Surrogate-model predictions

zinc-blende SiC, nearest-neighbour configuration of B occupying one Si site and In occupying one C site by estimated HSE06 (remark: shallow levels aren't counted) -> transition level above valence band (0/-1) 1.64 eV